ML estimates for materials that may not exist (not calculations)

an ML model of a dielectric-dependent hybrid + SOC gives AgSbO3/KNbO3 on CaHfO3(001) (remark: this method failed a lab check) a hole barrier from the first layer into the second of 0.5 eV. ML-DFT (r2SCAN) predicts that Lu3Sc2Al3O12 in Ia-3d has a mean lattice thermal conductivity with one isotope of each element at 300 K by the Boltzmann equation in r2SCAN of 4 W/(m K). ML-DFT (r2SCAN) gives CuAlSn2 (20-1) in C2/m a surface energy of 0.6 J/m2. ML-r2SCAN+U gives CeRhF6 in P312 an energy of formation of -3.1 eV/atom. ML-DFT (r2SCAN) predicts that tantalum containing dissolved fluorine at 550 kelvin has a free energy of segregation to grain boundaries of -1.4 eV. ML-r2SCAN with HSE06 band edges predicts that oxygen-site nitrogen (NO) in Ca7Sc7Cu2O24 in P1 (remark: further charges may be stable) has a transition level above valence band (+1/0) of 1.1 eV. ML-r2SCAN+rVV10 with HSE06 band edges gives a rhombohedral InSe(0001)/orthorhombic LaOS(201) heterostructure a valence offset (film less substrate) of -0.8 eV. ML-r2SCAN+rVV10 with HSE06 band edges predicts that cubic LaNi2(110) deposited on monoclinic In6S7(001) (remark: this method failed a lab check) has an electron barrier of 0.0 eV. ML-r2SCAN+rVV10 gives the NbITe3 bilayer (remark: this method failed a lab check) a work of separation of 0.29 J/m². ML-DFT (r2SCAN) gives Li8Zr7N12 in C2/m a mean lattice thermal conductivity with one isotope of each element at 300 K by the Boltzmann equation in r2SCAN of 6 W/(m K). ML-DFT (r2SCAN) predicts that the (010) surface of NiZn2(AsO4)2 in P-1 (from the bulk band edges) has an ionization energy of 7.5 eV. ML-HSE06 + SOC predicts that the GaSb/Cd0.375Mg0.625S0.375Te0.625 heterojunction, pseudomorphic on GaAs(001) (remark: this method failed a lab check) has a hole barrier from the first layer into the second of 1.4 eV.